Estimates, from a fitted model

# ML-estimated Debye temperature θ_D [K]; ML-estimated volume per atom [Å³/atom]; ML-estimated ΔH_f [eV/atom]
Pt$_3$Ta$_4$Te$_{16}$ is 164 27 -0.36
O3Ge is 364 14.0 -1.1
C4PdSc3 is 610 11.8 -0.63
As$_2$Ru$_2$Tm is 294 16.8 -0.76
As$_2$Pd$_2$Sm (space group No. 139) is 257 18.2 -0.9
Ge$_{0.2}$Si$_{0.8}$W$_3$ is 368 14.8 -0.10
Ca$_3$MgO$_6$V is 567 11.9 -3.1
CaSm2PtO5 is 367 13.6 -3.0